Machine-learning estimates, not calculations

[ML-predicted r²SCAN+rVV10] Fm-3m Pt(100) on P63/mmc Co(0001): work of separation = 4.73 J/m²
[ML-predicted r²SCAN+rVV10] Bi2MgO6(110) with a SrIn2O4(001) overlayer: work of separation = 1.57 J/m²